Estimates, from a fitted model

Columns: ML-estimated volume per atom [Å³ per atom]; ML-estimated hardness [GPa]; ML-estimated melting point [kelvin]; ML-estimated Debye temperature Θ_D [kelvins]; ML-estimated total thermal conductivity [W m⁻¹ K⁻¹]
rubidium yttrium selenide (RbYSe₂) (#194): 30.3, 1.66, 1690, 240, 2.32
LiCs₂H₆N₃ (#84): 13.93, 2.11, 564, 230, 1.13
Ba-Pd-Tl compound BaPdTl₂: 27.2, 1.59, 1000, 150, 16.1
Zn3PAg3Se2O11: 13.64, 3.34, 986, 260, 0.73
potassium thallium fluoride (K₃Tl₂F₉): 15.94, 0.82, 866, 210, 1.42
Yb₄Cs₂H₄O₉: 13.45, 5.6, 1507, 310, 2.79
Mo₂H₆S₃O₁₂: 11.97, 1.94, 525, 290, 1.86
H6InAs2NO6: 10.78, 1.53, 668, 310, 1.33
SrEu₆Ge₃Ga₆H₂O₂₆: 12.34, 9.1, 1592, 410, 2.62
PtC2O4Li3F8Cl2: 13.78, 1.53, 494, 240, 1.19
Dy₃Si₄B₁₀Rh₂₉ (#129): 12.83, 8.3, 1856, 370, 13.0
Na0.97Li0.03O2: 13.49, 1.70, 639, 340, 2.15
barium ytterbium sulfide (BaYb₂S₄): 24.6, 2.87, 1891, 250, 1.43
C₅H₃N₄TeBr₃: 16.81, 1.49, 411, 170, 1.80
BaC6Se2O12F10: 13.96, 1.69, 422, 220, 1.34
W₂Cs₄Br₁₀O: 34.4, 1.14, 781, 120, 0.52